To the reader: each result here is what a machine-learned model estimates the named functional would give, not a calculation or measurement. Some random noise has been added.

Estimated DFT (r2SCAN) bulk-to-interface segregation energy for an extra carbon atom between lattice sites where a-Sc₀.₉Si₀.₁O₁.₅₅ meets Ge(100) (remark: an idealized interface; a learned potential made the glass): -1.0 eV.
Within the estimated hybrid DFT (HSE06) approximation, the association energy (> 0 is attractive) for neutral defects for the scandium–niobium complex (Sc_Si–Nb_Si) in silicon takes the value 3.1 eV.
Property: work of separation (relaxed separated slabs minus the joined interface, per unit area, with the impurity on its preferred side); system: a film of Au(001) on Fe2P-type Pd₂Si(0001) with carbon at an areal density of 8.3 nm^-2 at the interface (remark: not checked against measurements); estimated DFT (r2SCAN) value: about 0.95 J m-2.
Based on estimated DFT (r2SCAN), the relaxed adhesion energy (work per area to split the interface, minimized over which surface keeps the impurity) for Pd(001) bonded to rutile-type RuO₂(101) with 9.6e14 sulfur atoms per square centimetre in between (remark: not checked against measurements) is estimated at 0.2 J m-2.
Based on estimated hybrid DFT (HSE06), the binding energy (positive if they attract) (between neutral defects) for the Li(B)-N(i) complex in c-BN is estimated at 1.9 eV.
Note that the estimated hybrid DFT (HSE06) binding energy of the added interstitial for cobalt at an interstitial site bound to the Sn4V cluster in diamond cubic Si (Fd-3m) (remark: all defects neutral) is 1.8 eV.
